{"compound": "Cs4Mg2SnGeSe8", "space_group": "Cc, monoclinic", "method": "ML-r2SCAN+rVV10", "estimated band gap [eV]": 2.00}